* CaI₂(0001) on CaPtO₃(010): ML-r²SCAN+rVV10 shortest distance across the interface 3.18 Å
* CaMg₂Sb₂(0001) on PtSi(011): ML-r²SCAN+rVV10 shortest distance across the interface 2.55 Å
* Pnma SrNbO3(010) on Pm-3m TbMg(100): ML-r²SCAN+rVV10 shortest distance across the interface 2.24 Å
* GeSb₂Te₄(0001) on V₃S(100), fit 2: ML-r²SCAN+rVV10 shortest distance across the interface 2.65 Å